A fitted model's guesses for real and hypothetical materials (not simulated directly):

[ML-r2SCAN] Ir (space group Fm3̄m), dilute Hf impurity: solution energy referenced to the solute's elemental chemical potential = -2.50 eV
[ML-r2SCAN] Ru (space group Fm-3m), dilute Ge solute: solution energy referenced to the solute's elemental chemical potential = 0.02 eV